Surrogate-model predictions

1. LiTaO3 (R3c), Na migration by the interstitial mechanism, rhombohedral, charge +1: ML-estimated r²SCAN migration barrier 1.75 eV
2. diamond-cubic C, As<sub>i</sub> diffusion, neutral charge state: surrogate HSE06 migration barrier 3.08 eV
3. beta-Si<sub>3</sub>N<sub>4</sub> (No. 176), complex of a Zr-for-Si substitution and an Al-for-Si substitution: ML-predicted HSE06 binding energy (> 0 is attractive) for Al<sub>Si</sub>[-] + Zr<sub>Si</sub>[2-] → (Al<sub>Si</sub>–Zr<sub>Si</sub>)[3-] -0.94 eV
4. monoclinic HfO<sub>2</sub>, complex of K at an interstitial site and a Lu-for-Hf substitution: estimated HSE06 binding energy (> 0 is attractive) for Lu<sub>Hf</sub>[-] + K<sub>i</sub>[-] → (Lu<sub>Hf</sub>–K<sub>i</sub>)[2-] 0.05 eV
5. c-Si, complex of Fe at an interstitial site and Cl at an interstitial site: ML-predicted HSE06 binding energy (> 0 is attractive) for Fermi level at the valence band maximum 0.01 eV
6. hafnon (HfSiO<sub>4</sub>), complex of a P-for-Si substitution and a Cd-for-Hf substitution: ML-predicted HSE06 (remark: shallow levels aren't counted) trap level E<sub>t</sub> − E<sub>v</sub> (-/0) 0.87 eV
7. α-quartz SiO<sub>2</sub>, C<sub>i</sub> diffusion, 4+ charge state: ML-estimated HSE06 migration barrier 1.63 eV
8. monoclinic ZrO2 (P21/c), Ba on Zr's site next to Sr on Zr's site: surrogate HSE06 (remark: shallow levels aren't counted) trap depth E<sub>c</sub> − E<sub>t</sub> (2-/0) 3.62 eV